# ML estimates for real and hypothetical materials (not calculations)

fluorite CaF2(110) on top of orthorhombic Y3TaO7(010) by ML-r²SCAN+rVV10 with HSE06 band edges → band offset VBM(CaF2) − VBM(Y3TaO7) -3.38 eV
antifluorite Li2O(111) on top of monoclinic Ga2O3(100) by ML-r²SCAN+rVV10 with HSE06 band edges → band offset VBM(Li2O) − VBM(Ga2O3) 1.18 eV
I-42d ZnSnSb2(110) on P42/mnm SnO2(101), fit 2 by ML-r²SCAN+rVV10 with HSE06 band edges → band offset VBM(ZnSnSb2) − VBM(SnO2) 2.98 eV
cubic CuI(110) on top of cubic BaSnO3(100) by ML-r²SCAN+rVV10 with HSE06 band edges → band offset VBM(CuI) − VBM(BaSnO3) 2.08 eV
tetragonal HfO2(101) on top of orthorhombic LaInO3(001) by ML-r²SCAN+rVV10 with HSE06 band edges → band offset VBM(HfO2) − VBM(LaInO3) -0.47 eV
cubic CdS(100) on top of cubic Ge(100) by ML-r²SCAN+rVV10 with HSE06 band edges → band offset VBM(CdS) − VBM(Ge) -1.85 eV
cubic SrF2(111) on top of trigonal BaMg2Sb2(0001) by ML-r²SCAN+rVV10 with HSE06 band edges → band offset VBM(SrF2) − VBM(BaMg2Sb2) -6.34 eV
R-3 SbI3(01-12) on R-3m KSmS2(0001) by ML-r²SCAN+rVV10 with HSE06 band edges (remark: 4f levels left out) → band offset VBM(SbI3) − VBM(KSmS2) -1.72 eV
grossite CaAl4O7(100) on top of tetragonal InPS4(100) by ML-r²SCAN+rVV10 with HSE06 band edges → band offset VBM(CaAl4O7) − VBM(InPS4) -0.43 eV
Cmm2 V2MoO8(010) on Pnma PbBi2S4(001) by ML-r²SCAN+rVV10 with HSE06 band edges → band offset VBM(V2MoO8) − VBM(PbBi2S4) -1.53 eV
wolframite NiWO4(120) on top of orthorhombic BaPbO3(121) by ML-r²SCAN+rVV10 with HSE06 band edges → band offset VBM(NiWO4) − VBM(BaPbO3) -0.27 eV
rhombohedral Sr2NBr(0001) on top of trigonal SrSb2O6(10-11) by ML-r²SCAN+rVV10 with HSE06 band edges → band offset VBM(Sr2NBr) − VBM(SrSb2O6) 3.14 eV
zircon-type TaBO4(100) on top of cubic KTaO3(110), coincidence cell 3 by ML-r²SCAN+rVV10 with HSE06 band edges → band offset VBM(TaBO4) − VBM(KTaO3) 0.14 eV
rhombohedral CrCl3(0001) on top of cubic SrF2(110) by ML-r²SCAN+rVV10 with HSE06 band edges → band offset VBM(CrCl3) − VBM(SrF2) 0.26 eV
orthorhombic Ba2ZnBi2(110) on top of rhombohedral GeTe(11-20) by ML-r²SCAN+rVV10 with HSE06 band edges → band offset VBM(Ba2ZnBi2) − VBM(GeTe) 0.61 eV
hexagonal SrP(10-10) on top of trigonal CaMg2Sb2(0001), coincidence cell 2 by ML-r²SCAN+rVV10 with HSE06 band edges → band offset VBM(SrP) − VBM(CaMg2Sb2) -0.18 eV